Machine-learning estimates, not calculations

## polar orthorhombic HfO2, nearest-neighbour configuration of one Cd atom in place of a host Hf atom and the Al-on-Hf substitution
surrogate HSE06 results
binding energy evaluated at the host's own trapped hole's level: 0.94 eV